Estimates for ideal, clean interfaces

- β-Ta2N(0001) deposited on cubic LaZn(111): estimated r²SCAN+rVV10 work of separation W_sep 3.2 J m-2
- rock-salt HoAs(100) deposited on cubic Ge(110): estimated r²SCAN+rVV10 (remark: this method failed a lab check: work of separation) work of separation W_sep 1.2 J m-2
- tetragonal TlSe(211) deposited on orthorhombic KCuO2(010): estimated r²SCAN+rVV10 work of separation W_sep 0.5 J m-2
- Ni(111) on CaWO4(112) (scheelite structure): estimated r²SCAN+rVV10 (remark: this method failed a lab check: a work of adhesion's change between two substrates) work of separation W_sep 0.9 J m-2